Learned estimates of DFT results for possibly hypothetical materials (not first-principles results):

| compound | theory | remark | result |
|---|---|---|---|
| Ti (10-11)/1L-PtTe₂ junction | ML-r²SCAN+rVV10 with HSE06 band edges | this method failed a lab check | ΦBn 1.2 eV |
| amorphous 41Ta₂O₅–50.7ZrO₂–8.2Ga₂O₃ (mol%) | ML-r²SCAN+rVV10 | a learned potential made the glass | modulus of elasticity 105 GPa |